Output of a DFT surrogate for real and hypothetical materials:

Crystal & Space group & Functional & Estimated band gap E$_{g}$ [eV] \\
\hline
In2GaTe4 & R-3m & ML-GW (G0W0@HSE06) & 0.7 \\